None of the values below was calculated or measured; each is a machine-learned estimate of what the named method would yield. Some random noise has been added.

At the estimated r2SCAN level, the segregation energy (dopant energy at the best interface site minus that inside the semiconductor) for the Ag_i defect where PdSn3 meets SiGe(001) (remark: an idealized interface) is about -1.8 eV.
Turning to a layer of Ni(111) on a substrate of Si3N4(0001) (α-silicon nitride structure) with 1.9 atoms of O per square nanometre sandwiched between them (remark: not checked against measurements), the estimated r2SCAN work of adhesion (energy per area to part the interface into relaxed surfaces, leaving the impurity where the energy is lower) amounts to 1.99 J/m².
In the estimated r2SCAN+rVV10 description of the interface between Cu(111) and Sc-ended ScB2(0001) (aluminium diboride structure) containing 0.57 ML of N (remark: this method has passed no lab check, and failed one on pairs that react), the relaxed adhesion energy (work per area to split the interface, minimized over which surface keeps the impurity) is 3.36 J/m2.
The table lists the estimated HSE06 defect-pair binding energy (all species neutral, positive for attraction) for the first-neighbour pair formed by interstitial Ag and Be on a host lattice site in silicon as 2.1 eV.
If estimated HSE06 is used for substitutional Y on the Si site immediately neighbouring an extra vanadium atom between lattice sites in SiGe, the resulting pair binding strength (energy by which the neutral pair lies below its separate neutral constituents) is 1.77 eV.
The short answer is that the estimated r2SCAN film-substrate work of separation (including relaxation, with the impurity remaining on the surface where it is more stable) for lithium niobate-type LiTaO3(11-20) covered first with 13.9 atoms of C per square nanometre and then with Sn(100) (remark: not checked against measurements) is 0.3 J/m2.
We consider the Cd(0001)/lithium niobate-type LiTaO3(11-20) boundary decorated with 1.4e15 atoms/cm² of Mn (remark: this method failed a lab check: a work of adhesion's change between two substrates), for which the estimated r2SCAN+rVV10 relaxed work of adhesion is 1.3 J/m2.
The estimated HSE06 prediction for the pairing energy (isolated neutral defects minus neutral pair, positive if bound) of the nearest-neighbour pair of Co on the Sn sublattice and the Si-on-O substitution in rutile SnO2 is 2.0 eV.
Entry for the Ge-on-In substitution next to a single B interstitial in InP (F-43m): estimated HSE06 association energy (energy released on pairing, with all species neutral) = 0.97 eV.
Evaluating the interfacial work of separation (both surfaces relaxed, impurity retained by the one that binds it more strongly) for the NiAl(110)-on-C49-type HfSi2(101) interface carrying Cl at a dose of 9.4e14 cm^-2 (remark: this method has passed no lab check, and failed one on pairs that react) with estimated r2SCAN+rVV10 gives 0.9 J/m².
